# ML estimates for possibly hypothetical materials (not first-principles results)

amorphous W32Zn27Si27Ga14 oxide was studied in ML-r2SCAN+rVV10 (remark: a learned potential made the glass), where its density equals 4.73 g/cm³.
amorphous In17Se64Te19 was studied in ML-r2SCAN+rVV10 (remark: a learned potential made the glass), where its density equals 5.15 g/cm³.
Hf0.5Si0.5O1.66N0.226 glass was studied in ML-r2SCAN+rVV10 (remark: a learned potential made the glass), where its density equals 5.96 g/cm³.
Within ML-r2SCAN+rVV10, (TiO2)0.63(SiO2)0.37 glass (remark: a learned potential made the glass) is found to have a density of 3.13 g/cm³.
Within ML-r2SCAN+rVV10, (TeO2)0.585(Al2O3)0.17(TiO2)0.246 glass (remark: a learned potential made the glass) is found to have a density of 4.61 g/cm³.
Al0.73Zr0.27O1.09N0.363 glass was studied in ML-r2SCAN+rVV10 (remark: a learned potential made the glass), where its density equals 3.91 g/cm³.
(Ta2O5)0.515(MgO)0.485 glass was studied in ML-r2SCAN+rVV10 (remark: a learned potential made the glass), where its density equals 6.95 g/cm³.
Within ML-r2SCAN+rVV10, (Ga2O3)0.316(SiO2)0.5(WO3)0.184 glass (remark: a learned potential made the glass) is found to have a density of 3.94 g/cm³.
amorphous As47Ge25Te28 was studied in ML-r2SCAN+rVV10 (remark: a learned potential made the glass), where its density equals 5.16 g/cm³.
(La2O3)0.347(Ga2O3)0.266(SiO2)0.387 glass was studied in ML-r2SCAN+rVV10 (remark: a learned potential made the glass), where its density equals 5.10 g/cm³.
Within ML-r2SCAN+rVV10, amorphous Cu oxynitride with 7% N (remark: a learned potential made the glass) is found to have a density of 5.58 g/cm³.
Within ML-r2SCAN+rVV10, Al0.49Si0.22Ba0.18Zr0.11O0.63N0.63 glass (remark: a learned potential made the glass) is found to have a density of 3.94 g/cm³.
Within ML-r2SCAN+rVV10, Sn15Ge11Se74 glass (at.%) (remark: a learned potential made the glass) is found to have a density of 4.55 g/cm³.
Within ML-r2SCAN+rVV10, Ge18Sb27Se55 glass (at.%) (remark: a learned potential made the glass) is found to have a density of 4.98 g/cm³.
Within ML-r2SCAN+rVV10, (SnO2)0.795(In2O3)0.133(Ga2O3)0.072 glass (remark: a learned potential made the glass) is found to have a density of 6.54 g/cm³.
non-crystalline Hf52Ni48 (at.%) was studied in ML-DFT-r2SCAN (remark: a learned potential made the glass), where its density equals 12.62 g/cm³.
(BaO)0.843(Nb2O5)0.059(MgO)0.076(Y2O3)0.022 glass was studied in ML-r2SCAN+rVV10 (remark: a learned potential made the glass), where its density equals 5.31 g/cm³.
(SiO2)0.573(Al2O3)0.17(BaO)0.257 glass was studied in ML-r2SCAN+rVV10 (remark: a learned potential made the glass), where its density equals 3.29 g/cm³.
Ge36Sb19Te22Se23 glass (at.%) was studied in ML-r2SCAN+rVV10 (remark: a learned potential made the glass), where its density equals 5.35 g/cm³.
(Al2O3)0.408(ZnO)0.521(MgO)0.07 glass was studied in ML-r2SCAN+rVV10 (remark: a learned potential made the glass), where its density equals 3.85 g/cm³.
(ZnO)0.385(TeO2)0.289(SnO2)0.257(Ga2O3)0.07 glass was studied in ML-r2SCAN+rVV10 (remark: a learned potential made the glass), where its density equals 5.78 g/cm³.
non-crystalline Fe81Ta7Si5B7 (at.%) was studied in ML-DFT-r2SCAN (remark: a learned potential made the glass), where its density equals 8.38 g/cm³.
Within ML-r2SCAN+rVV10, (B2O3)0.93(Ga2O3)0.07 glass (remark: a learned potential made the glass) is found to have a density of 2.07 g/cm³.
non-crystalline Ni77Zr17Al6 (at.%) was studied in ML-DFT-r2SCAN (remark: a learned potential made the glass), where its density equals 8.25 g/cm³.